Surrogate-model predictions

ML-predicted r2SCAN+rVV10 predicts that BaCu2Se2(100) (Pnma)/SrS(100) (Fm-3m) has an interface separation energy of 1.02 J/m^2.

ML-predicted r2SCAN+rVV10 gives Sr2Ta2O7(010) (Cmcm)/Bi2O2Se(103) (I4/mmm) an interface separation energy of 0.63 J/m^2.

ML-predicted r2SCAN+rVV10 gives Nb3Pt(110) (Pm-3n)/CaZnF4(001) (I4_1/a) (remark: this method failed a lab check: work of separation) an interface separation energy of 1.79 J/m^2.

ML-predicted r2SCAN+rVV10 gives WB2(10-12) (P6_3/mmc)/TaAs(103) (I4_1md) an interface separation energy of 2.41 J/m^2.

ML-predicted r2SCAN+rVV10 gives PtS2(0001) (P-3m1)/SrBiO3(011) (P2_1/c) an interface separation energy of 0.38 J/m^2.

ML-predicted r2SCAN+rVV10 gives ScPd3(100) (Pm-3m)/Ru2Si(001) (Pnma) an interface separation energy of 3.68 J/m^2.

ML-predicted r2SCAN+rVV10 gives Sc(0001) on SiO2(111) (α-cristobalite structure) (remark: this method failed a lab check: a work of adhesion's change between two substrates) a work of interfacial separation per unit area of 2.15 J/m^2.

ML-predicted r2SCAN+rVV10 gives CeO2(110) (Fm-3m)/CaCN2(11-20) (R-3m) an interface separation energy of 1 J/m^2.

ML-predicted r2SCAN+rVV10 predicts that Pd3Te2(010) (Cmcm)/Ta2AlC(0001) (P6_3/mmc) has an interface separation energy of 3.5 J/m^2.

ML-predicted r2SCAN+rVV10 gives Ti3O(0001) (P-31c)/HgPo(100) (Fm-3m) an interface separation energy of 2.95 J/m^2.

ML-predicted r2SCAN+rVV10 predicts that MoS2(0001) (R3m)/ScF3(110) (Pm-3m) has an interface separation energy of 0.17 J/m^2.

ML-predicted r2SCAN+rVV10 gives I-42d MgSiAs2(101) on I-42d CdSnAs2(100) an interface separation energy of 1.13 J/m^2.